- Ca₆Sn₂PH (Fm3̄m): ML-GW (G0W0 from r2SCAN) predicted band gap Eg 0.95 eV
- Sr₆LuBO₁₀ (P6₃/mmc): ML-HSE06 predicted band gap Eg 4.01 eV
- Li3Ca3Sb2P (P-62m): ML-HSE06 predicted band gap Eg 1.36 eV
- RbBa2InTe3 (R3m): ML-HSE06 predicted band gap Eg 1.97 eV
- K3Na2Ag4As3O12 (Pc): ML-HSE06 predicted band gap Eg 2.80 eV
- CuZn₃W₄O₁₆ (P2): ML-HSE06 predicted band gap Eg 3.24 eV
- PdSn₂F₁₁ (Cmmm): ML-HSE06 predicted band gap Eg 2.72 eV
- BAsH₄ (Pmn2₁): ML-HSE06 predicted band gap Eg 5.62 eV